Machine-learning estimates, not calculations

Formula, Method, Remark, Result
Cmcm NbB(001) grown on P-3m1 Sb2Te(0001), surrogate r2SCAN+rVV10, -, work of separation per unit area 1.8 J/m²
P63/mcm Hf5Ge3(10-11) grown on R32 Ni3S2(21-31), surrogate r2SCAN+rVV10, -, work of separation per unit area 3.3 J/m²
Cmcm Fe3Al2Si4(021) grown on Fm-3m Ag(110), surrogate r2SCAN+rVV10, -, work of separation per unit area 2.1 J/m²
Pt(111) on Sn-ended Ti2SnC(0001) (211 MAX structure), surrogate r2SCAN+rVV10, "this method has passed no lab check, and failed one on pairs that react", interface separation energy 3.5 J/m²
Fm-3m Cu(100) grown on I41/a HfGeO4(001), surrogate r2SCAN+rVV10, this method failed a lab check: work of separation, work of separation per unit area 0.9 J/m²
Pm-3m SrTl(110) on P63/mmc PtSn(10-10), surrogate r2SCAN+rVV10, -, work of separation per unit area 1.9 J/m²
Pm-3m RuAl(100) grown on Pnma PtSi(100), surrogate r2SCAN+rVV10, -, work of separation per unit area 5.1 J/m²
CuPd(110) in contact with Nb2O5(100) (B-type pentoxide type), surrogate r2SCAN+rVV10, this method failed a lab check: a work of adhesion's change between two substrates, interface separation energy 1.1 J/m²
Cu(111) in contact with WB(110) (α-MoB type), surrogate r2SCAN+rVV10, "this method has passed no lab check, and failed one on pairs that react", interface separation energy 3.4 J/m²
F-43m AlSb(111)A on Pa-3 RuTe2(111), surrogate r2SCAN+rVV10, -, work of separation per unit area 1.7 J/m²
Pm-3m YPd3(100) on R-3m Al4C3(0001), surrogate r2SCAN+rVV10, this method failed a lab check: work of separation, work of separation per unit area 2.3 J/m²
Ce(111) in contact with V-terminated V3Si(111) (A15 type), surrogate r2SCAN+rVV10, "this method has passed no lab check, and failed one on pairs that react", interface separation energy 3.2 J/m²
Fddd TiSi2(111) on Pbam Y4C5(100), surrogate r2SCAN+rVV10, -, work of separation per unit area 1.6 J/m²
I-42d CdSnP2(110) grown on F-43m CdS(110), surrogate r2SCAN+rVV10, -, work of separation per unit area 1.3 J/m²
Pbam PbZrO3(001) grown on P-42m AgIn5Se8(001), surrogate r2SCAN+rVV10, -, work of separation per unit area 0.7 J/m²
Pm-3m BaNbO3(100) on Pm-3m ZrRh3(111), surrogate r2SCAN+rVV10, -, work of separation per unit area 2.7 J/m²